Estimates, from a fitted model

Input parameters for Hf0.16Ti0.84: ML-estimated Young modulus = 130 GPa
Input parameters for Mn4P2O9 (space group #14): ML-estimated Young modulus = 100 GPa
Input parameters for TaC0.98N0.02: ML-estimated Young modulus = 480 GPa
Input parameters for HfNbVTiZrC5: ML-estimated Young modulus = 390 GPa
Input parameters for Ta0.39Fe0.61: ML-estimated Young modulus = 270 GPa
Input parameters for RuReFe2O8 (space group #136): ML-estimated Young modulus = 220 GPa
Input parameters for Ta7Mg: ML-estimated Young modulus = 190 GPa